# Predictions of a model fitted to DFT for materials that may not exist (not first-principles results)

With ML-r2SCAN, we obtain for LaYIr2In4 (space group Amm2) a rms Fermi velocity of 4.84 ×10⁵ m/s.
Calculations on Zn5Ag5Sn4 (space group P6/mmm) with ML-r2SCAN yield a rms Fermi velocity of 9.4 ×10⁵ m/s.